Calculated results with some random noise added

BN (space group No. 216), silicon-magnesium pair (Si(B)–Mg(B)) by approximate HSE06 → E_bind (isolated defects minus complex) for neutral pair from neutral constituents 6.15 eV
α-quartz SiO2 (space group No. 154), fluorine-boron pair (F(O)–B(Si)) by approximate HSE06 (remark: B_Si–F_O(-2) has rearranged away from the named sites) → E_bind (isolated defects minus complex) for B(Si)[1-] + F(O)[1-] ⇌ (B(Si)–F(O))[2-] -0.79 eV
GaAs, vacancy-silicon pair (V(As)–Si(As)) by approximate HSE06 (remark: v_As can rearrange into a lower defect) → E_bind (isolated defects minus complex) for EF at midgap 0.67 eV
HfSiO4 (space group I41/amd), Si on Hf's site next to Y on Hf's site by approximate HSE06 → E_bind (isolated defects minus complex) for Si(Hf)[1-] + Y(Hf)[1-] ⇌ (Si(Hf)–Y(Hf))[2-] -0.19 eV
o-HfO2 (space group No. 29), lanthanum-fluorine pair (La(Hf)–F(O)) by approximate HSE06 → E_bind (isolated defects minus complex) for neutral pair from neutral constituents 5.31 eV
θ-Al2O3 (space group C2/m), Mg on Al's site next to N on O's site by approximate HSE06 → E_bind (isolated defects minus complex) for Mg(Al)[1-] + N(O)[2+] ⇌ (Mg(Al)–N(O))[1+] 1.12 eV
GaN, calcium-beryllium pair (Ca(Ga)–Be(Ga)) by approximate HSE06 → E_bind (isolated defects minus complex) for neutral pair from neutral constituents 0.46 eV
4H-SiC (space group No. 186), silicon-arsenic pair (Si(C)–As(Si)) by approximate HSE06 (remark: As_Si–Si_C(+1) can rearrange into a lower defect; As_Si–Si_C can rearrange into a lower defect) → E_bind (isolated defects minus complex) for As(Si)[1+] + Si(C)[0] ⇌ (As(Si)–Si(C))[1+] 0.61 eV